AlGeTe3 (P-31m), (10-10) surface plane by ML-r2SCAN => IP 5.47 eV
intermetallic U2Ga3Co3 (P4mm), (001) surface plane by ML-r2SCAN+rVV10 => WF 3.64 eV